# Estimates from a network trained on simulations for real and hypothetical materials (not calculations)

With ML-r²SCAN, we obtain for the NbNi3–O-terminated diamond (111) interface an interfacial energy of -3.39 J/m².

Calculations on AuZn on AlGaN2(10-10) with ML-r²SCAN yield an interfacial energy of 1.35 J/m².

Calculations on the Hf–BP (001) interface with ML-r²SCAN yield an interfacial energy of -0.08 J/m².

With ML-r²SCAN, we obtain for the Zr3Co–GaAs (001) interface an interfacial energy of -0.73 J/m².

With ML-r²SCAN, we obtain for the ZrH–4H-SiC (000-1) interface an interfacial energy of 1.10 J/m².

With ML-r²SCAN, we obtain for the IrTe2–c-BN (110) interface an interfacial energy of 3.47 J/m².

With ML-r²SCAN, we obtain for ScZn on GaN(0001) an interfacial energy of -0.40 J/m².

Calculations on the LaGa2–AlGaAs2 (110) interface with ML-r²SCAN yield an interfacial energy of 0.31 J/m².

Calculations on the K–InGaP2 (001) interface with ML-r²SCAN yield an interfacial energy of -0.20 J/m².

Calculations on the YPt3–6H-SiC (0001) interface with ML-r²SCAN yield an interfacial energy of 1.03 J/m².

Calculations on the Pt2Ge–ZnO (0001) interface with ML-r²SCAN yield an interfacial energy of 1.01 J/m².

Calculations on the TiC–Si (001) interface, with S segregation with ML-r²SCAN yield an interfacial energy of 0.90 J/m².